Neural-network predictions for possibly hypothetical materials

When orthorhombic AsP<sub>3</sub> (space group #65) is calculated with ML-r²SCAN+rVV10, the 44 component of the elastic stiffness tensor in Voigt notation is 11 GPa.
When tetragonal Pd<sub>6</sub>MnAu (space group #123) is calculated with ML-r²SCAN, the 44 component of the elastic stiffness tensor in Voigt notation is 77 GPa.
We ran ML-r²SCAN on tetragonal VMn<sub>2</sub>Pd (space group #123) and found that its 44 component of the elastic stiffness tensor in Voigt notation is 95 GPa.
We ran ML-r²SCAN+U on tetragonal Ba<sub>2</sub>LaC<sub>2</sub>O<sub>7</sub> (space group #139) and found that its 44 component of the elastic stiffness tensor in Voigt notation is 23 GPa.